Properties predicted by machine learning for materials that may not exist (not calculations)

We ran ML-HSE on La2ScAs3Se10 (I4_1/amd) and found that its estimated Eg is 1.1 eV.

When CdTi2Te4 (Pnnm) is calculated with ML-r²SCAN, the shear modulus is 23 GPa.